Compound	Space group	Functional	Electronic polarisability [Å³ per formula unit]
Ge1 O8 Zn6	Fm-3m, No. 225	ML-r2SCAN	18.1
Cu1 F6 Ga1 K1	Pnma, No. 62	ML-HSE06	7.8
As2 O11 Ra1 Ta2	R-3m, No. 166	ML-HSE06	27.3
Fr6 H13 Mn2 Rb3	Fm-3m, No. 225	ML-r2SCAN and r2SCAN+rVV10	47.8
In1 O6 Sc1 Te1	P-31c, No. 163	ML-HSE06	12.7
C3 Ga2 Li9 N9	Amm2, No. 38	ML-r2SCAN	25.3
Li4 O6 Ti1 Zr1	P-3m1, No. 164	ML-HSE06	13.1
double perovskite Gd2ZnTiO6	-	ML-HSE06	15.2
Hg2Ga2S6	R-3	ML-HSE06	19.1
Ge1 In1 Po3	P-31m, No. 162	ML-HSE06	35.2
KAlTe2	C2/c	ML-HSE06	19.3
Cu1 Ga2 Li1 O5 Tl1	P-1, No. 2	ML-HSE06	15.9
Ca1 O6 Ra2 U1	P2_1/c, No. 14	ML-HSE06	19.7
Ba6 Gd1 K1 Se11	Cc, No. 9	ML-r2SCAN+rVV10 and PBEsol	85
Ca1 F6 Pt1	R-3, No. 148	ML-HSE06	8.4
Ca2 O6 V1 W1	C2/m, No. 12	ML-HSE06	18.2
Mo1 Se4 Sn1	Cmm2, No. 35	ML-r2SCAN and r2SCAN+rVV10	27.8
H4 Na2 Pd1	I4/mmm, No. 139	ML-HSE06	8.9
Cr1 Mg3 O6	R3, No. 146	ML-r2SCAN	14.0
Ag1 La1 O2	I-42d, No. 122	ML-HSE06	8.9
Hg3 Li2 Se4	Ibam, No. 72	ML-HSE06	34.7
LaCuB5O10	P21/c	ML-HSE06	16.0
Ag1 Cs1 P1 Se3	P2_1/c, No. 14	ML-r2SCAN and r2SCAN+rVV10	31.9
Ni8 O32 Ti1 V7	P3_221, No. 154	ML-HSE06	58.1